Approximate values from a learned model for materials that may not exist

We ran ML-r2SCAN on Cd2CuTeO6 [C2/m] and found that its effective hole mass is 5.7 m0.
We ran ML-r2SCAN+rVV10 on a (10-14)-oriented NiMg3Sb surface [No. 166] and found that its work function φ is 3.67 eV.